Learned estimates of DFT results for real and hypothetical materials.

Within ML-HSE06 with spin–orbit coupling, InAs0.1875P0.8125/Hg0.3125Mg0.6875S0.5Te0.5 on AlSb(001) (remark: this method failed a lab check) is found to have a band offset VBM(InAs0.1875P0.8125) − VBM(Hg0.3125Mg0.6875S0.5Te0.5) of 0.4 eV. Within ML-HSE06 with spin–orbit coupling, Al0.125In0.875As/Mg0.3125Zn0.6875Te on GaSb(001) (remark: this method failed a lab check) is found to have a band offset VBM(In0.875Al0.125As) − VBM(Zn0.6875Mg0.3125Te) of 0.3 eV.